Estimated by a model fitted to DFT

Within ML-HSE06, the Ca-on-Ga substitution directly beside Y occupying one Ga site in monoclinic Ga2O3 (remark: shallow levels aren't counted) is found to have a transition level above valence band (0/-1) of 0.85 eV.